Dy₂Be₂ZrO₇(102) (space group P4̄2₁m, no. 113), from the bulk band edges; ML-DFT (r2SCAN) (remark: 4f levels left out); ionization potential: 6.48 eV
Ba₂Y₂O₅(101) (space group C2/m, no. 12), from the bulk band edges; ML-hybrid DFT (HSE06); ionization potential: 4.80 eV
Ti3N4 (space group Pnma), (001) surface, from the bulk band edges; ML-hybrid DFT (HSE06); ionization potential: 5.94 eV
Rb₃AsF₇(110) (space group P4/mbm, no. 127), from the bulk band edges; ML-r²SCAN+U; ionization potential: 4.87 eV